Output of a DFT surrogate for real and hypothetical materials (not first-principles results).

Calculations on bilayer AlSe with ML-r2SCAN+rVV10 (remark: this method failed a lab check) yield a separation work of 0.22 J m-2.
With ML-r2SCAN+rVV10, we obtain for amorphous Al0.68Ta0.32Ox (remark: a learned potential made the glass) a formation energy of -3.1 eV atom⁻¹.
Calculations on La4Pt2InGe4 in C2/m with ML-DFT (r2SCAN) yield a compression modulus of 82 GPa.
Calculations on P63/mmc Nb2GaC(0001) on C2/m Ga2O3(100) with ML-r2SCAN+rVV10 with HSE06 band edges (remark: this method failed a lab check) yield a Φ_Bn of 0.0 eV.
With ML-DFT (r2SCAN), we obtain for IrV on amorphous HfSiO4 with 4.5 O/nm² between them (remark: a learned potential made the glass) a work of adhesion W_ad for rigid separation of 1.9 J m-2.
Calculations on the (101) surface plane of PdIrTi4 in P4/mmm with ML-DFT (r2SCAN) yield an E_vac − E_F of 3.5 eV.
With ML-DFT (r2SCAN), we obtain for the (111) surface of Gd3AlO6 in Ia-3 an ionisation energy of 5.3 eV.
With ML-DFT (r2SCAN), we obtain for amorphous Ta0.45Si0.2Al0.19Hf0.16Ox (remark: a learned potential made the glass) a static dielectric constant of 12.
Calculations on Li at the Be position in BeHg4Se5 in I-4 with ML-r2SCAN+rVV10 with HSE06 band edges (remark: further charges may be stable) yield a (0/−) CTL above the VBM of 0.0 eV.
Calculations on Hg2CuSbS4 in I-42m (at 300 K) with ML-DFT (r2SCAN) yield a lattice thermal conductivity without isotope scattering of 0.5 W/(m K).
Calculations on the (0001) surface of K8Ta7NbFe16O48 in P-6m2 with ML-r2SCAN+rVV10 yield an ionisation energy of 4.0 eV.
With ML-DFT (r2SCAN), we obtain for CuAl6ScLa2 in I4mm a plasma energy of 3.1 eV.
Calculations on amorphous Zr0.54Zn0.3Ta0.09Hf0.07Ox with ML-DFT (r2SCAN) (remark: a learned potential made the glass) yield a static dielectric constant of 21.
Calculations on Pb8Zr7SnO24 in P3 with ML-DFT (r2SCAN) yield a heat of formation of -2.6 eV atom⁻¹.
With ML-DFT (r2SCAN), we obtain for Si at infinite dilution in face-centered cubic lithium metal an enthalpy of solution from the pure element of -0.7 eV.
With ML-r2SCAN+rVV10, we obtain for amorphous Ta77Si15Mg8 oxide (remark: a learned potential made the glass) an elastic modulus of 89 GPa.
With ML-r2SCAN+rVV10, we obtain for amorphous Zr–B–N–H (17 at.% Zr, 33 at.% B, 29 at.% N and 21 at.% H, mass density 2.388 g cm⁻³) (remark: a learned potential made the glass) an elastic modulus of 216 GPa.
Calculations on Ni3S2(10-11) [R32] on top of GaAs(110) [F-43m] with ML-r2SCAN+rVV10 (remark: this method failed a lab check) yield an interface separation energy of 0.8 J m-2.
With ML-DFT (r2SCAN), we obtain for the (01-1) surface of YMgAl2CN5 in P-1 a surface energy σ of 1.2 J m-2.
Calculations on a Hf antisite on the S site in HfRaS3 in Pnma with ML-DD-RSH-CAM (remark: further charges may be stable) yield a (0/−) CTL above the VBM of 2.4 eV.
Calculations on AgScO2(01-12) [R-3m] on top of HgSe(100) [Fm-3m] with ML-r2SCAN+rVV10 (remark: this method failed a lab check) yield an interface separation energy of 0.6 J m-2.
With ML-DFT (r2SCAN), we obtain for amorphous Al0.47La0.27Ta0.18Si0.08Ox (remark: a learned potential made the glass) a formation energy of -3.3 eV atom⁻¹.
With ML-r2SCAN+rVV10, we obtain for W3Ni2Cs2O12 in P-1 an average electron effective mass of 16 m₀.
With ML-hybrid DFT (HSE06), we obtain for Fe2In4MnTiO12 in I-4m2 an estimated band gap E_g of 2.2 eV.